cesium scandium fluoride CsScF4 in #215; ML-r2SCAN + spin-orbit coupling; r2SCAN gap with the coupling: 7.40 eV
C<sub>21</sub>Ga<sub>14</sub>O<sub>2</sub>Se in P1, #1; ML-r2SCAN + spin-orbit coupling; r2SCAN gap with the coupling: 0.62 eV